At the ML-DFT-r2SCAN level, Sc4Mg3Ag3 (R-3m, #166) shows a ρλ of 19.7 ×10⁻¹⁶ Ω m².

At the ML-DFT-r2SCAN level, ScHf2CuNi2Pt3 (Amm2, #38) shows a ρλ of 15.8 ×10⁻¹⁶ Ω m².

According to ML-DFT-r2SCAN, BaGa3 (R-3m, #166) has a ρλ of 20.8 ×10⁻¹⁶ Ω m².

According to ML-DFT-r2SCAN, N6Ir5Al (C2/m, #12) has a ρλ of 16.8 ×10⁻¹⁶ Ω m².

According to ML-DFT-r2SCAN, Li12La2HfTi (Pmm2, #25) has a ρλ of 37.4 ×10⁻¹⁶ Ω m².

According to ML-DFT-r2SCAN, Hf2CuSi2 (P4/mbm, #127) has a ρλ of 20.6 ×10⁻¹⁶ Ω m².

According to ML-DFT-r2SCAN, Zr5SiLi2 (I4/mcm, #140) has a ρλ of 23.1 ×10⁻¹⁶ Ω m².

At the ML-DFT-r2SCAN level, ZnZrNb4 (C2/m, #12) shows a ρλ of 9.7 ×10⁻¹⁶ Ω m².

At the ML-DFT-r2SCAN level, Ti6FeSi2 (P-62m, #189) shows a ρλ of 16.9 ×10⁻¹⁶ Ω m².

According to ML-DFT-r2SCAN, TiNi12Ge3 (P4/mmm, #123) has a ρλ of 30.7 ×10⁻¹⁶ Ω m².

At the ML-DFT-r2SCAN level, YPtS3 (Pnma, #62) shows a ρλ of 42.6 ×10⁻¹⁶ Ω m².

At the ML-DFT-r2SCAN level, La6Mn3Zn3Cr3B3N2 (P4/mmm, #123) shows a ρλ of 42.6 ×10⁻¹⁶ Ω m².

According to ML-DFT-r2SCAN, Tm2Ni3Ge5 (Ibam, #72) has a ρλ of 23.9 ×10⁻¹⁶ Ω m².

According to ML-DFT-r2SCAN, Sr2NiPt4Sn3 (P-4m2, #115) has a ρλ of 17.6 ×10⁻¹⁶ Ω m².

At the ML-DFT-r2SCAN level, Ba9Sm3InGe3N3 (I4mm, #107) shows a ρλ of 87 ×10⁻¹⁶ Ω m².

According to ML-DFT-r2SCAN, HfRhGa2 (P4/mmm, #123) has a ρλ of 12.3 ×10⁻¹⁶ Ω m².